Predictions of a model fitted to DFT for possibly hypothetical materials (not first-principles results)

ML-r2SCAN+rVV10 run on non-crystalline Hf0.76Zr0.16Sr0.08O1.47N0.3 (remark: a learned potential made the glass) finished: Young's modulus = 141 GPa
ML-r2SCAN run on a-Fe83P10Ta4B3 (remark: a learned potential made the glass; the modulus is about 15% above a fully relaxed glass's) finished: Young's modulus = 148 GPa